# Values estimated by a neural network for possibly hypothetical materials

When ordered Ba1.5Ca1.5InP3 [Pnma, #62] (at 300 K) is calculated with ML-r2SCAN+rVV10, the τ_median of heat-conducting phonons is 14.3 ps.
When zinc selenate [P2/c, #13] (at 300 K) is calculated with ML-r2SCAN meta-GGA, the τ_median of heat-conducting phonons is 5.3 ps.
When Ge2MnInO5 [P1, #1] (at 300 K) is calculated with ML-r2SCAN+U, the τ_median of heat-conducting phonons is 10.7 ps.
When francium manganese indium fluoride (FrMnInF6) [Imma, #74] (at 300 K) is calculated with ML-r2SCAN+U, the τ_median of heat-conducting phonons is 1.62 ps.
We ran ML-r2SCAN meta-GGA on AgMg2GaS4 [I-42m] (at 300 K) and found that its τ_median of heat-conducting phonons is 21.3 ps.
When Ag2In2Te3S [C2] (at 300 K) is calculated with ML-r2SCAN+rVV10, the τ_median of heat-conducting phonons is 17.7 ps.
We ran ML-r2SCAN+rVV10 on MgGa2Se2O2 [R-3m, #166] (at 300 K) and found that its τ_median of heat-conducting phonons is 21.7 ps.
We ran ML-r2SCAN+rVV10 on barium strontium cobalt sulfide (BaSrCoS3) [Pnma, #62] (at 300 K) and found that its τ_median of heat-conducting phonons is 10.3 ps.
When Cs2NaBAs2 [C2/m, #12] (at 300 K) is calculated with ML-r2SCAN+rVV10, the τ_median of heat-conducting phonons is 6.1 ps.
When Mg2V2O7 [P-1] (at 300 K) is calculated with ML-r2SCAN meta-GGA, the τ_median of heat-conducting phonons is 2.34 ps.
We ran ML-r2SCAN+U on Ti3V16Zn4CdO40 [P21/m, #11] (at 300 K) and found that its τ_median of heat-conducting phonons is 8.2 ps.
When K4Li5(BO3)3 [Pnma, #62] (at 300 K) is calculated with ML-r2SCAN meta-GGA, the τ_median of heat-conducting phonons is 2.03 ps.
We ran ML-r2SCAN meta-GGA on ordered Sr0.75Ca2.25ZrF10 [Cmcm, #63] (at 300 K) and found that its τ_median of heat-conducting phonons is 2.54 ps.
When ordered Mg0.25Cd0.25Zn0.5BeTe2 [P-4, #81] (at 300 K) is calculated with ML-r2SCAN+rVV10, the τ_median of heat-conducting phonons is 73 ps.
We ran ML-r2SCAN meta-GGA on HfSeO5 [C2/c, #15] (at 300 K) and found that its τ_median of heat-conducting phonons is 4.6 ps.
We ran ML-r2SCAN meta-GGA on Ca2V2O7 [C2/m] (at 300 K) and found that its τ_median of heat-conducting phonons is 3.79 ps.
When AsIrBr6 [C2/m, #12] (at 300 K) is calculated with ML-r2SCAN+rVV10, the τ_median of heat-conducting phonons is 7.3 ps.
We ran ML-r2SCAN+U on InOOH-type scandium oxyhydroxide (at 300 K) and found that its τ_median of heat-conducting phonons is 5.5 ps.
When MgH8C8N6 [P1, #1] (at 300 K) is calculated with ML-r2SCAN meta-GGA, the τ_median of heat-conducting phonons is 4.01 ps.
We ran ML-r2SCAN meta-GGA on BaPtSO6 [C2/c] (at 300 K) and found that its τ_median of heat-conducting phonons is 10.5 ps.
We ran ML-r2SCAN+U on lanthanum zinc copper oxide (La2ZnCuO6) [R-3, #148] (at 300 K) and found that its τ_median of heat-conducting phonons is 1.26 ps.
We ran ML-r2SCAN+rVV10 on Ba3GeS5 [I4/mcm, #140] (at 300 K) and found that its τ_median of heat-conducting phonons is 4.3 ps.
When Ba2MnGaO5 [Ima2] (at 300 K) is calculated with ML-r2SCAN+U, the τ_median of heat-conducting phonons is 9.1 ps.
We ran ML-r2SCAN meta-GGA on Cu3Bi3O8 [P21/c] (at 300 K) and found that its τ_median of heat-conducting phonons is 17.4 ps.
We ran ML-r2SCAN meta-GGA on Li2GeO3 [C2/c] (at 300 K) and found that its τ_median of heat-conducting phonons is 4.7 ps.
We ran ML-r2SCAN meta-GGA on BaTa3InCu2N8 [P21/c] (at 300 K) and found that its τ_median of heat-conducting phonons is 7.3 ps.
When lanthanum bismuth telluride (La3BiTe6) [Cmc21, #36] (at 300 K) is calculated with ML-r2SCAN meta-GGA, the τ_median of heat-conducting phonons is 17.9 ps.
We ran ML-r2SCAN+U on PbSrO(SbO3) [Pnma, #62] (at 300 K) and found that its τ_median of heat-conducting phonons is 11.6 ps.
We ran ML-r2SCAN meta-GGA on Zr3Al2GeH6O14 [P-1, #2] (at 300 K) and found that its τ_median of heat-conducting phonons is 8.5 ps.
When Ca10Mg3Si4NiGe2P12 [C2, #5] (at 300 K) is calculated with ML-r2SCAN+rVV10, the τ_median of heat-conducting phonons is 9.3 ps.
We ran ML-r2SCAN meta-GGA on zinc orthotellurate [C2/c, #15] (at 300 K) and found that its τ_median of heat-conducting phonons is 7.1 ps.
We ran ML-r2SCAN+rVV10 on silver indium bismuth selenide (AgIn4BiSe8) [P-42m, #111] (at 300 K) and found that its τ_median of heat-conducting phonons is 10.2 ps.